Predictions of a model fitted to DFT for real and hypothetical materials

With ML-DFT-r2SCAN, we obtain for Zn and C on each other's sites in C16H6O8Zn2 [C2/c] (charge: 0) an energy to exchange two nearby atoms of 3.2 eV. Calculations on Au3Cu on Si(110) with ML-DFT-r2SCAN yield an interface energy of 0.5 J/m². With ML-DFT-r2SCAN, we obtain for a-HfO₂ with a crystalline Hf₃NbN₄ metal gate, with 2 interfacial O atoms per nm² (remark: a learned potential made the glass; this method failed a lab check) an effective work function of 3.8 eV. Calculations on amorphous Ba₀.₆Si₀.₄O₀.₅₆N₀.₅₆ with ML-r2SCAN+rVV10 (remark: a learned potential made the glass) yield a density of 4.8 g/cm³. With ML-DFT-HSE06, we obtain for amorphous As54Sr37Ti9 oxynitride with 30% N (remark: a learned potential made the glass) a predicted gap with tail states of 3.4 eV. With ML-r2SCAN+rVV10, we obtain for Ru(0001) on top of anti-anatase-type Mo₂N(100) (remark: this method failed a lab check) a work of separation of 4.3 J/m². Calculations on a neutral vacant antimony site in SnSbN₃ [#160] (Sb-rich limit) with ML-r2SCAN+rVV10 yield a formation energy of 4.7 eV. Calculations on Bi vacancy in BiLaO3 [Pnma] (in the growth that favours it most) with ML-r2SCAN with HSE06 band edges (remark: further charges may be stable) yield a formation energy with Fermi level in mid gap of 0.2 eV.